| Formula | Symmetry | Case | Functional | Remark | Result |
|---|---|---|---|---|---|
| Na₂SiSe₃ | Cmc2₁, no. 36 | - | ML-r2SCAN | - | lattice contribution to the thermal conductivity at 300 K (directional average, single isotope per element, r2SCAN + BTE) 0.86 W/mK |
| KInSnP₂ | R3m, no. 160 | (112̄0) surface, from the bulk band edges | ML-HSE06 | - | ionization potential (IP) 3.93 eV |
| a-Ge₂₃Sb₃₈Te₃₉ | - | - | ML-r2SCAN | a learned potential made the glass | static dielectric constant 41.0 |
| TiS₂ | R3̄m, no. 166 | interstitial H | ML-HSE06 | further charges may be stable | (+1/0) charge transition level above the VBM 0.67 eV |
| La₂MgWO₆ | P1̄, no. 2 | - | ML-r2SCAN+U | - | m_h 9.4 m0 |
| Sm₂AsSi₆N₁₁ | P4bm, no. 100 | (110) surface | ML-r2SCAN | - | γ_surf 1.93 J m⁻² |
| HfW₂–3C-SiC(001) interface | - | - | ML-r2SCAN with HSE06 band edges | this method failed a lab check | n-type Schottky barrier height 0.44 eV |
| Ra₃Ga₂O₅F₂ | I4/mmm, no. 139 | - | ML-PBE0 | - | predicted band gap 3.61 eV |